Predictions of a model fitted to DFT for known or invented materials (not calculations).

Compound; Method; Remark; Ideal work of separation (W_sep) [J/m^2]
CaZrO3(001) covered by Mg(0001); ML-r²SCAN+rVV10; this method failed a lab check; 0.95